Machine-learning estimates, not calculations

{"compound": "wurtzite GaN", "space_group": "P63mc", "system": "Cu on Ga's site next to W on Ga's site", "method": "ML-HSE", "Eb for neutral pair from neutral constituents (> 0 is attractive) [eV]": 4.39}
{"compound": "CuAu-I ordered In0.5Ga0.5As", "system": "substitutional Hf on the Ga site adjacent to an As vacancy, ordered alloy", "method": "ML-predicted HSE", "Eb for neutral pair from neutral constituents (> 0 is attractive) [eV]": 0.27}
{"compound": "β-Ga2O3", "system": "substitutional Ca on the Ga site adjacent to substitutional Re on the Ga site", "method": "ML-estimated HSE", "Eb for n-type limit, EF = Ec (> 0 is attractive) [eV]": 0.14}
{"compound": "tetragonal O3SrTi", "space_group": "I4/mcm, no. 140", "system": "substitutional F on the O site adjacent to Be in an interstitial position", "method": "estimated HSE", "Eb for F_O• + Be_i•• ⇌ (F_O–Be_i)••• (> 0 is attractive) [eV]": -0.16}